GaAs–GaSb0.375As0.625 heterointerface on a (110) Al0.0625Ga0.9375P substrate / ML-HSE06 + SOC (remark: this method failed a lab check) / ΔEv (GaAs relative to GaAs0.625Sb0.375): -0.60 eV
ordered Sn0.75Ge0.25S2 (P-3m1), (10-10) surface plane / ML-r2SCAN meta-GGA / surface energy per unit area: 0.34 J/m^2
Ga5CsTe8 (I-4m2) / ML-r2SCAN and r2SCAN+rVV10 / static relative permittivity: 12.7
Si4N4ICl3 (P4mm) / ML-r2SCAN meta-GGA / shear modulus: 21.4 GPa
ditantalum carbide (P-3m1), (01-13) surface plane / ML-r2SCAN meta-GGA / surface energy per unit area: 3.18 J/m^2
cubic titanium diphosphate (Pa-3) / ML-r2SCAN meta-GGA (remark: without LO-TO splitting) / highest phonon wavenumber at q = 0 (without LO–TO splitting): 1281 1/cm
ordered BaMg0.75Zn0.25 (P4/mmm), (001) surface plane / ML-r2SCAN meta-GGA / surface energy per unit area: 0.49 J/m^2
largely disordered Zr3Cr/a-HfO2 stack, interfacial oxygen 2 nm⁻² / ML-r2SCAN meta-GGA (remark: a learned potential made the glass; this method failed a lab check) / effective work function: 3.56 eV
Ca23HgSb8Bi8O24 (P-6m2) / ML-r2SCANh / enthalpy of formation: -2.35 eV atom⁻¹
bilayer Ni2ScTe2 / ML-r2SCAN+rVV10 (remark: this method failed a lab check) / energy per unit area required to separate the layers: 0.379 J/m^2
RuOsRe2C2N6 (P21) / ML-GGA-PBEsol / electrical resistivity at 300 K: 28.5 μΩ·cm
Ta2Se contact to WSi2N4 monolayer / ML-r2SCAN+rVV10 with HSE06 band edges (remark: this method failed a lab check) / Schottky barrier to the conduction band: 0.84 eV
film of cubic MnO(100) on tetragonal Ba2SnO4(001), fit 2 / ML-r2SCAN+rVV10 with HSE06 band edges / ΔEv (MnO relative to Ba2SnO4): 1.72 eV
Pb30Bi2NiV2Se37 (R3m) / ML-r2SCAN+rVV10 / shear modulus: 21.9 GPa
diamond(111) covered by LaC2 / ML-r2SCAN with HSE06 band edges (remark: this method failed a lab check) / Schottky barrier to the conduction band: 4.08 eV
InTaO4(−111) with a Cd(0001) overlayer / ML-r2SCAN+rVV10 with HSE06 band edges / Schottky barrier to the conduction band: 1.79 eV
Ga2Ca3P4 (C2/c), gallium on the phosphorus site / ML-DD-RSH-CAM (remark: further charges may be stable) / (+/0) level relative to the valence band maximum: 0.32 eV
ZrAl2Ba3O8 (P-3m1) / ML-r2SCAN+U / valence-band hole effective mass: 4.8 m_e
Ga0.625Al0.375As–In0.375Ga0.625As0.25P0.75 heterointerface on a (001) InP substrate / ML-HSE06 + SOC (remark: this method failed a lab check) / ΔEv (Al0.375Ga0.625As relative to In0.375Ga0.625As0.25P0.75): 0.08 eV
AgYBaTe2S (Cmcm), silver vacancy, under the most favorable growth conditions for the defect / ML-r2SCAN with HSE06 band edges (remark: further charges may be stable) / defect formation enthalpy with the Fermi energy at midgap: 0.13 eV
SnAlGa6 (P4/mmm), (110) surface plane / an ML model of the study of adsorption in HSE06+D4 (starting from r2SCAN+rVV10's structures) / O adsorption energy (HSE06+D4): -0.32 eV
Nb4C2SnAs (P-6m2) / ML-r2SCAN meta-GGA / ωp: 4.65 eV
amorphous Hf0.9Al0.1O1.807N0.095 / ML-r2SCAN+rVV10 (remark: a learned potential made the glass) / formation energy per atom: -3.58 eV atom⁻¹
Au3Cs (R-3m) / ML-r2SCAN+rVV10 / ωp: 4.78 eV
amorphous La0.57Ta0.43O0.56N0.913 / ML-r2SCAN+rVV10 (remark: a learned potential made the glass) / modulus of elasticity in tension: 92 GPa
AlSmSrO4 (Pna21) / ML-HSE06 hybrid DFT (remark: 4f levels left out) / estimated Eg: 5.88 eV
LaGaO3–PbTiO3 heterointerface on a (001) BaZrO3 substrate / an ML model of a dielectric-dependent hybrid + SOC (remark: this method failed a lab check) / ΔEv (LaGaO3 relative to PbTiO3): -0.86 eV
amorphous Sb78Al22 oxide / ML-r2SCAN meta-GGA (remark: a learned potential made the glass) / formation energy per atom: -2.03 eV atom⁻¹
Zr3Br4Cl2 (P3m1) / ML-r2SCAN+rVV10 / electron effective mass m*: 0.86 m_e
Sn6Co6Y (P6/mmm), (10-10) surface plane / ML-r2SCAN meta-GGA / energy of adsorption of NH3 (r²SCAN meta-GGA): -1.10 eV
Si0.71Mg0.29OxNy glass (N/(N+O) = 0.2) / ML-r2SCAN meta-GGA (remark: a learned potential made the glass) / formation energy per atom: -2.49 eV atom⁻¹
scandium orthoarsenate (I41/amd), copper substituting for arsenic / ML-HSE06 hybrid DFT (remark: further charges may be stable) / (+/0) level relative to the valence band maximum: 0.98 eV